Hf5Se5S2 (C2/m); ML-r2SCAN meta-GGA; imaginary part of the dielectric function at 633 nm 10.7